Predictions of a model fitted to DFT for known or invented materials (not simulated directly)

According to ML-r²SCAN+rVV10, glassy 89.4SiO2·6.4B2O3·4.3GeO2 (remark: a learned potential made the glass) has a ΔEf of -2.88 eV/atom.

At the ML-r²SCAN+rVV10 level, amorphous As30Ge11Te44S15 (remark: a learned potential made the glass) shows a ΔEf of 0.03 eV/atom.

According to ML-r²SCAN+rVV10, glassy Ni9Te91 (remark: a learned potential made the glass) has a ΔEf of 0.08 eV/atom.

According to ML-r²SCAN+rVV10, glassy 82.4SiO2-10Y2O3-7.6Al2O3 (mol%) (remark: a learned potential made the glass) has a ΔEf of -3.14 eV/atom.

According to ML-r2SCAN meta-GGA, melt-quenched amorphous Ni79W21 (remark: a learned potential made the glass) has a ΔEf of 0.11 eV/atom.

At the ML-r2SCAN meta-GGA level, melt-quenched amorphous Co74Ni13P13 (remark: a learned potential made the glass) shows a ΔEf of -0.03 eV/atom.

At the ML-r²SCAN+rVV10 level, glassy Mg0.83Al0.17O0.698N0.258 (remark: a learned potential made the glass) shows a ΔEf of -2.29 eV/atom.

According to ML-r²SCAN+rVV10, glassy 56.2Ta2O5-28.1SiO2-15.6HfO2 (mol%) (remark: a learned potential made the glass) has a ΔEf of -3.07 eV/atom.

At the ML-r²SCAN+rVV10 level, glassy 27.4Al2O3-38.2SiO2-34.4ZrO2 (mol%) (remark: a learned potential made the glass) shows a ΔEf of -3.23 eV/atom.

At the ML-r2SCAN meta-GGA level, melt-quenched amorphous Co85Ti9B6 (remark: a learned potential made the glass) shows a ΔEf of 0.03 eV/atom.

At the ML-r2SCAN meta-GGA level, melt-quenched amorphous Ni87Zr7V6 (remark: a learned potential made the glass) shows a ΔEf of -0.04 eV/atom.

According to ML-r2SCAN meta-GGA, glassy Co35Fe25B37P3 (remark: a learned potential made the glass) has a ΔEf of -0.05 eV/atom.